Be3Sc on amorphous SiO2 was studied in ML-DFT (r2SCAN) (remark: a learned potential made the glass), where its work of separation W$_{sep}$ without relaxation equals 2.8 J/m².
Within ML-DFT (r2SCAN), the (110) surface of Li2BaGeO4 (space group I-42m) (from the bulk band edges) is found to have an IP of 5.1 eV.
Within ML-r2SCAN+rVV10, amorphous Se$_{0.52}$Ge$_{0.31}$Ca$_{0.09}$Sb$_{0.08}$ (remark: a learned potential made the glass) is found to have an elastic modulus of 26 GPa.
Within ML-r2SCAN+rVV10 with HSE06 band edges, NiAl(110) on YAlO3(001) (orthorhombic perovskite structure) is found to have an electron Schottky barrier of 3.3 eV.
an AgInSe$_{2}$(110) (I$\bar{4}$2d)/Sr$_{2}$Ge(100) (Pnma) junction was studied in ML-r2SCAN+rVV10 (remark: this method failed a lab check), where its interface separation energy equals 1.5 J/m².
Within ML-DFT (r2SCAN), Pr$_{6}$OsBr$_{10}$ (space group P$\bar{1}$, #2) is found to have an electronic contribution to the dielectric constant from r2SCAN of 6.2.
Within ML-DFT (r2SCAN), ScZrMnAl$_{3}$ (space group P$\bar{3}$m1, #164) is found to have an electrical resistivity at 300 K of 71 micro-ohm cm.
Within ML-BEEF-vdW, on RPBE's structures, the (0001) surface of Zr2Ti6Ge3C (space group P63/mmc) is found to have a BEEF-vdW sulfur adsorption energy E$_{ads}$ of -3.7 eV.
CaZrB$_{2}$S$_{6}$ (space group Pbca, #61) was studied in ML-DFT (r2SCAN), where its bulk modulus B$_{0}$ equals 47 GPa.
In$_{2}$GeTeSe (space group P3m1, #156) was studied in ML-r2SCAN+D4, where its modulus of elasticity in shear equals 15 GPa.
Sc/Hg site exchange in Sc$_{2}$Ta$_{3}$Hg$_{2}$C$_{4}$ (space group P$\bar{3}$m1, #164) (charge: 0) was studied in ML-DFT (r2SCAN), where its antisite pair formation energy (nearby sites) equals 3.3 eV.
β-Al$_{0.75}$Ga$_{1.25}$O$_{3}$/β-Al$_{1.25}$In$_{0.5}$Ga$_{0.25}$O$_{3}$ on a ($\bar{2}$01) β-Ga$_{2}$O$_{3}$ substrate was studied in an ML model of a dielectric-dependent hybrid+SOC (remark: this method failed a lab check), where its VBO (β-Al$_{0.75}$Ga$_{1.25}$O$_{3}$ relative to β-Al$_{1.25}$In$_{0.5}$Ga$_{0.25}$O$_{3}$) equals -0.2 eV.
a V$_{2}$C(110) (Pbcn)/Ti$_{3}$Al(0001) (P6$_{3}$/mmc) junction was studied in ML-r2SCAN+rVV10 (remark: this method failed a lab check), where its interface separation energy equals 4.7 J/m².
FePt on In2AsP(110) was studied in ML-DFT (r2SCAN), where its interfacial energy equals 1.0 J/m².
Within ML-DFT (r2SCAN), the (321) surface plane of cubic V6MnC (space group #200) is found to have a surface formation energy of 2.9 J/m².
Within ML-HSE06+SOC, ZnTe/GaP$_{0.375}$Sb$_{0.625}$ on a (001) InSb substrate (remark: this method failed a lab check) is found to have a VBO (ZnTe relative to GaP$_{0.375}$Sb$_{0.625}$) of -0.6 eV.
amorphous As$_{0.4}$Ge$_{0.35}$Se$_{0.25}$ was studied in ML-r2SCAN with HSE06's shift (remark: a learned potential made the glass; this method failed a lab check), where its predicted Tauc gap equals 0.7 eV.
An isolated Al solute atom in arsenic (space group P6$_{3}$/mmc, #194) was studied in ML-r2SCAN+rVV10, where its solution energy relative to the elemental solute equals 0.1 eV.
amorphous Se$_{0.35}$Ge$_{0.34}$As$_{0.31}$ was studied in an ML model of a learned potential, where its mass per unit volume equals 4.6 g/cm^3.
Within ML-RPBE, a (110)-oriented Zn$_{3}$In surface (space group Pnma, #62) is found to have a ΔE_CO* (RPBE) of -0.1 eV.
Within ML-DFT-PBEsol, Na$_{5}$Ca$_{2}$ (space group R$\bar{3}$m, #166) is found to have a formation energy from the elements of 0.0 eV/atom.
BaTiO$_{3}$/LaAlO$_{3}$ on a (001) Ba$_{0.5}$Ca$_{0.5}$Zr$_{0.5}$Hf$_{0.5}$O$_{3}$ substrate was studied in an ML model of a dielectric-dependent hybrid+SOC (remark: this method failed a lab check), where its CBO (LaAlO$_{3}$ relative to BaTiO$_{3}$) equals 1.8 eV.
a-Al$_{2}$O$_{3}$ with a Re$_{3}$Nb overlayer was studied in ML-DFT (r2SCAN) (remark: a learned potential made the glass), where its work of separation W$_{sep}$ without relaxation equals 2.6 J/m².
Within ML-r2SCAN+rVV10, Al$_{4}$CON$_{2}$ (space group I$\bar{4}$2m, #121) is found to have a predicted band gap E$_{g}$ of 2.5 eV.